- Ra2NiCoO2Te2 (P3m1): ML-r2SCAN+rVV10 electron density of states mass 4.3 m_e
- Na2MoF8 (P1): ML-r²SCAN electron density of states mass 16.3 m_e
- Ge8H15NO6 (P1): ML-r2SCAN+rVV10 electron density of states mass 2.32 m_e
- silver copper iodide Ag4CuI5 (P4/n): ML-r2SCAN+rVV10 electron density of states mass 0.255 m_e